Compound & Symmetry & Case & Method & Remark & Result \\
\hline
MnGe2Sb4 & R-3m & - & ML-r2SCAN+U+rVV10 & - & estimated energy gap 0.00 eV \\
Mg2CoSi2 & C2/m & (20-1) surface plane & ML-DFT-r2SCAN & - & electron work function 3.44 eV \\
Cs2SrHgCl6 & Fm-3m & - & ML-DFT-HSE06 & - & estimated energy gap 4.09 eV \\
RhTe2 in contact with AlN (000-1) & - & - & ML-r2SCAN with HSE06 band edges & this method failed a lab check & φBn 3.63 eV \\
Ti15Nb5Cd6Pd2O52 & C2/c & - & ML-r2SCAN+U and HSE06 & - & clamped-ion dielectric permittivity ε(∞) 5.50 \\
La4Ni6O13 & P2/c & - & ML-DFT-HSE06 & - & estimated energy gap 0.43 eV \\
In2Sb2S & R-3m & - & ML-DFT-r2SCAN & - & estimated energy gap 0.00 eV \\
RaHf3Sb4As4O24 & P-1 & - & ML-DFT-HSE06 & - & estimated energy gap 4.88 eV \\